| Crystal | Method | Remark | ε(0) |
|---|---|---|---|
| a-Te–Nb–Al–O (23.5 at.% Te, 6.8 at.% Nb, 2.3 at.% Al and 67.4 at.% O) | ML-r²SCAN | a learned potential made the glass | 23 |
| a-Hf–Zr–Nb–O (19.1 at.% Hf, 11.9 at.% Zr, 2 at.% Nb and 67 at.% O) | ML-r²SCAN | a learned potential made the glass | 21 |